# Output of a DFT surrogate for possibly hypothetical materials

Within ML-r2SCAN+rVV10 with HSE06 band edges, Mg(0001)/ZrSe₂ monolayer (remark: this method failed a lab check) is found to have an n-type Schottky barrier of 0.23 eV.

Within ML-r2SCAN meta-GGA, a (010) slab of orthorhombic SrB₄S₇ (Pmn2₁, #31) (from the bulk band edges) is found to have an ionisation energy of 5.65 eV.

ZrTiFe2 (P4/mmm) was studied in ML-r2SCAN meta-GGA, where its intraband plasma frequency equals 4.53 eV.

Within ML-r2SCAN meta-GGA, the C impurity in Ni at T = 600 K is found to have a ΔG_seg (bulk → GB) of -0.81 eV.